Values estimated by a neural network for possibly hypothetical materials.

ML-r2SCAN run on V3Hf on amorphous ZrO2 (remark: a learned potential made the glass) finished: unrelaxed work of separation = 4.22 J/m²